{"compound": "Dy4B4S11F2", "space_group": "C2/c, no. 15", "method": "ML-HSE", "remark": "4f levels left out", "predicted band-gap energy [eV]": 3.22}
{"compound": "Al4SnS7", "space_group": "Pc, no. 7", "method": "ML-HSE06+D3", "predicted band-gap energy [eV]": 3.77}
{"compound": "Ta2PtSe6", "space_group": "Cc, no. 9", "method": "ML-HSE", "predicted band-gap energy [eV]": 0.03}
{"compound": "NaMgScCl6", "space_group": "C2/c, no. 15", "method": "ML-HSE", "predicted band-gap energy [eV]": 5.31}
{"compound": "Ca4Nb2O9", "space_group": "P2_1/c, no. 14", "method": "an ML model of an optimally tuned hybrid with spin-orbit coupling", "predicted band-gap energy [eV]": 5.61}
{"compound": "Ba2Sc(OH)7", "space_group": "C2/c, no. 15", "method": "ML-HSE", "predicted band-gap energy [eV]": 6.05}
{"compound": "Ni3Nb3Mo4B20", "space_group": "Imm2, no. 44", "method": "ML-HSE", "predicted band-gap energy [eV]": 0.00}
{"compound": "Ba8Nb7O24", "space_group": "P-3m1", "method": "ML-HSE", "predicted band-gap energy [eV]": 0.00}
{"compound": "KAgZrSe3", "space_group": "Cmcm, no. 63", "method": "ML-HSE", "predicted band-gap energy [eV]": 1.08}
{"compound": "Ba4Mg2Zn2SbAs3F4", "space_group": "Cmm2, no. 35", "method": "ML-HSE", "predicted band-gap energy [eV]": 1.41}
{"compound": "MgZn3Te4", "space_group": "P-4m2, no. 115", "method": "ML-GW (G₀W₀@HSE06)", "predicted band-gap energy [eV]": 2.95}
{"compound": "Sr3CaS4", "space_group": "I4/mmm", "method": "ML-HSE", "predicted band-gap energy [eV]": 3.48}
{"compound": "LiSb(PO4)2", "space_group": "C2/m, no. 12", "method": "ML-HSE", "predicted band-gap energy [eV]": 4.51}
{"compound": "K24Sc7GaBr42Cl6", "space_group": "R-3, no. 148", "method": "ML-HSE", "predicted band-gap energy [eV]": 4.44}
{"compound": "Ca2CrSeF12", "space_group": "Fm-3m, no. 225", "method": "ML-HSE", "predicted band-gap energy [eV]": 2.92}
{"compound": "Cr4GeTe8", "space_group": "F-43m, no. 216", "method": "ML-HSE", "predicted band-gap energy [eV]": 0.00}